Properties predicted by machine learning (not calculations).

Task: estimate the ML-r2SCAN+rVV10 result for bilayer ZrTe2 (remark: this method failed a lab check).
Answer: work of separation 0.32 J/m²

Task: estimate the ML-r2SCAN result for the HfO2/largely disordered Lu interface, with 7 O/nm² at the interface (remark: a learned potential made the glass; this method failed a lab check).
Answer: effective work function 3.4 eV

Task: estimate the ML-r2SCAN+U result for tetragonal indium trifluoride (P4/mbm).
Answer: mean electron effective mass 0.5 electron masses

Q: What does ML-PBEsol give for rhombohedral La3Ag4 (R-3)?
A: The formation energy is -0.2 eV per atom.

Task: estimate the ML-r2SCAN+rVV10 with HSE06 band edges result for Cmcm ZrSi2(010) on F-43m TiPtSn(100) (remark: this method failed a lab check).
Answer: electron barrier 0.7 eV

Task: estimate the ML-r2SCAN result for cubic LiInSi7 (P-43m).
Answer: shear modulus 51 GPa

Q: What does ML-r2SCAN give for orthorhombic Ce3CoC4 (Immm)?
A: The formation energy is -0.3 eV per atom.

Q: What does ML-r2SCAN give for the cubic ScAu (211) surface (Pm-3m)?
A: The work function is 3.4 eV.

Q: What does ML-r2SCAN+rVV10 give for monoclinic Ba8PdZn2 (C2/m)?
A: The estimated band gap is 0.0 eV.

Task: estimate the ML-r2SCAN result for the Au host with Pt solute at T = 550 K.
Answer: free energy of segregation to grain boundaries -0.1 eV

Q: What does ML-HSE06 give for N_O in monoclinic BiMgVO5 (P21/c) (remark: further charges may be stable)?
A: The transition level above valence band (0/-1) is 1.7 eV.

Q: What does ML-r2SCAN+rVV10 with HSE06 band edges give for Pd(001) bonded to TeO2(101)?
A: The electron barrier is 1.9 eV.

Q: What does ML-DD-r2SCANH with spin-orbit coupling give for NaCe6Zr10SbO35 (R-3m)?
A: The estimated band gap is 3.9 eV.

Q: What does ML-r2SCAN give for a-Hf0.58Ti0.21Nb0.15Ta0.06O2.1 (remark: a learned potential made the glass)?
A: The static dielectric constant is 21.

Q: What does ML-r2SCAN+rVV10 give for amorphous Ge71Al29 oxide (remark: a learned potential made the glass)?
A: The Young's modulus is 64 GPa.

Q: What does ML-r2SCAN give for triclinic Co6Sn4PdAuSe8 (P1)?
A: The bulk modulus is 96 GPa.